Surrogate-model predictions

Fm-3m TbTe(100) on Im-3m Nb(100) by estimated r²SCAN+rVV10 → work of separation 1.88 J/m²
Fm-3m ScSb(100)/Pm-3m Ca3PN(100) interface by estimated r²SCAN+rVV10 (remark: this method failed a lab check: work of separation) → work of separation 1.22 J/m²
Pm-3m TiTc(110)/Im-3m Mo(110) interface by estimated r²SCAN+rVV10 → work of separation 6.38 J/m²
Pm-3m CoAl(100)/Fm-3m ThN(111) interface by estimated r²SCAN+rVV10 → work of separation 4.99 J/m²